These calculated values have been blurred a little, so none is exact

* rutile SnO2 (space group P42/mnm), Al on Sn's site next to Ta on Sn's site: approximate HSE06 binding energy (positive if they attract) (Al_Sn(0) + Ta_Sn(+1) → Al_Sn–Ta_Sn(+1)) 0.4 eV
* 2H-molybdenum(IV) sulfide (space group #194), Cl_S-Cl_S pair: approximate HSE06 binding energy (positive if they attract) (between neutral defects) 0.6 eV
* monoclinic ZrO2 (space group P21/c), Al on Zr's site next to Ta on Zr's site: approximate HSE06 (remark: the host may rearrange around Al_Zr–Ta_Zr(+2)) transition level below conduction band (+2/+1) 5.18 eV
* zinc blende carborundum, B_Si-H_i pair: approximate HSE06 binding energy (positive if they attract) (Fermi level at the valence band's top) 1.85 eV